Surrogate-model predictions

Compound, Theory, Remark, W_sep [J/m²]
cubic HfMo₂(111) on a trigonal HfS₂(0001) substrate, surrogate r2SCAN+rVV10, this method failed a lab check: work of separation, 2
tetragonal MoSi₂(001) on a cubic AuZn(111) substrate, surrogate r2SCAN+rVV10, -, 2.4
Fd-3m LiZn(111) on Pnnm FeP2(010), surrogate r2SCAN+rVV10, this method failed a lab check: work of separation, 1.5
cubic SrHg(100) on a hexagonal Nb₃Te₄(101̄0) substrate, surrogate r2SCAN+rVV10, -, 1.3